Calculated results with some random noise added

approximate HSE06 run on monoclinic ZrO2 in P21/c, C on O's site next to Ca on Zr's site (remark: the host may rearrange around C_O–Ca_Zr(+2)) finished: trap level Et − Ev (2+/4+) = 2.9 eV